## Zr(0001) [P6₃/mmc] deposited on CuBSe₂(103) [I4̄2d]
ML-r2SCAN+rVV10 with HSE06 band edges results
remark: this method failed a lab check
n-type SBH: 1.36 eV

## CoV(BO₃)₂ in R3̄
ML-HSE06, on the structure from r2SCAN results
ε_inf: 4.19